Estimated by a model fitted to DFT

According to estimated HSE06, F at a site normally held by O directly beside one Li atom in place of a host Si atom in α-quartz SiO2 (remark: shallow levels aren't counted) has a position of the +1/0 level above the VBM of 1.29 eV.
According to ML-estimated HSE06, the Ga_Zr-N_i complex in monoclinic ZrO2 (remark: shallow levels aren't counted) has a position of the +1/0 level above the VBM of 2.39 eV.
At the ML-HSE06 level, substitutional Re on the Al site with one Al atom in an interstitial position as its nearest neighbour in α-Al2O3 (remark: shallow levels aren't counted) shows a transition level above valence band (0/-1) of 7.06 eV.
At the ML-HSE06 level, O substituting for Si immediately neighbouring a single Mn interstitial in diamond cubic Si in Fd-3m (remark: shallow levels aren't counted) shows a transition level for +1/0 relative to the VBM of 0.89 eV.
At the ML-estimated HSE06 level, a complex of the Ag-on-Ga substitution and La substituting for Ga at nearest-neighbour separation in zinc-blende GaSb (remark: shallow levels aren't counted) shows a 0/-1 level, VBM-referenced of 0.17 eV.
At the surrogate HSE06 level, the I_O-Zr_Hf pair in baddeleyite-type HfO2 (remark: shallow levels aren't counted) shows a +1/0 level relative to the VBM of 4.95 eV.